Estimates for ideal, clean interfaces

Compound & Functional & Remark & W_sep [J m-2] \\
\hline
Fm-3m HfN(100) on C2/m Ni3Sn4(100) & ML-estimated r2SCAN+rVV10 & - & 2.8 \\
P63/mmc Zr3Al3C5(0001) on P63/mmc Mo2GaC(10-10) & ML-estimated r2SCAN+rVV10 & - & 2 \\
Na (110) on a TaSe3 (10-1) substrate & ML-estimated r2SCAN+rVV10 & - & 1.1 \\
Be (0001) on a TaP (101) substrate & ML-estimated r2SCAN+rVV10 & - & 2.8 \\
TiN (001) in contact with LiYF4 (101) & ML-estimated r2SCAN+rVV10 & this method failed a lab check: a work of adhesion's change between two substrates & 0.6 \\
Ta2GaC (0001) on a SrPd2 (111) substrate & ML-estimated r2SCAN+rVV10 & - & 2.8 \\
Pt (110) on a Cu2GeTe3 (010) substrate & ML-estimated r2SCAN+rVV10 & - & 2.3 \\
rhombohedral Ga2O3 (10-11) on a NaH (100) substrate & ML-estimated r2SCAN+rVV10 & - & 1 \\
Pnma HfSi(001) on I-42d ZnSiAs2(110) & ML-estimated r2SCAN+rVV10 & this method failed a lab check: work of separation & 1.4 \\
TaB2 (10-12) on a Sb2Te3 (0001) substrate & ML-estimated r2SCAN+rVV10 & this method failed a lab check: work of separation & 1.6 \\
V (110) on a CuAl (001) substrate & ML-estimated r2SCAN+rVV10 & - & 4 \\
ZrGe2 (021) on an Yb (100) substrate & ML-estimated r2SCAN+rVV10 & - & 2.3 \\